Estimates, from a fitted model

For each compound: ML-estimated Debye θ [K]; ML-estimated maximum zone-centre phonon frequency [meV]; ML-estimated thermal conductivity [W/(m K)]; ML-estimated formation enthalpy [eV per atom]; ML-estimated shear modulus μ [GPa]
Sn5La3Zr = 232, 23.4, 6.7, -0.81, 37
Ni0.6Au0.4 = 268, 30.8, 54, 0.02, 53
InBMo [Cmcm] = 420, 80.0, 27, -0.20, 100
Y0.05La0.95Cu0.4Te2 = 213, 22.3, 0.9, -1.38, 26
LaIrSb = 226, 23.2, 4.0, -0.95, 40
Ir5As19O19 = 315, 88.7, 4.9, -1.05, 39
Mo2CoBaO6 = 379, 94.3, 3.2, -2.20, 55
SnAg2SrSe4 = 164, 29.3, 0.49, -0.78, 14